Estimated by a model fitted to DFT

Q: What does ML-HSE06 give for a single Ni interstitial and Mn occupying one Ge site on neighbouring sites in Ge-I?
A: The pair binding energy for a Fermi level at the valence band's top is 0.33 eV.

Task: estimate the ML-estimated HSE06 result for the Cl_C-Zn_C pair in C [Fd-3m].
Answer: binding energy of the pair in charge state -1 4.54 eV

Q: What does ML-HSE06 give for Y occupying one Hf site with an extra Ni atom between lattice sites as its nearest neighbour in monoclinic HfO2?
A: The binding energy of the complex formed via Y_Hf(-1) + Ni_i(+3) → Y_Hf–Ni_i(+2) is 0.94 eV.

Task: estimate the ML-DFT-HSE06 result for Al substituting for C complexed with vanadium substituting for Si in 4H-carborundum.
Answer: binding energy (positive if they attract) (Fermi level at mid-gap) 1.21 eV

Q: What does estimated r2SCAN give for substitutional W on the Zn sublattice diffusing with a Zn vacancy with charge -2 in ZnS (zinc-blende)?
A: The migration enthalpy is 1.78 eV.

Task: estimate the estimated r2SCAN result for As_i with charge +1 in In2O3 [Ia-3] (bixbyite).
Answer: hopping barrier for long-range diffusion 1.08 eV

Q: What does estimated HSE06 give for a nearest-neighbor pair of carbon on the zirconium site and boron replacing a zirconium atom in monoclinic ZrO2?
A: The complex binding energy with E_F at the conduction band's bottom is 0.16 eV.

Q: What does ML-predicted HSE06 give for K on Si's site next to interstitial Li in quartz (SiO2) [P3221]?
A: The binding energy (positive if they attract) (between neutral defects) is 7.85 eV.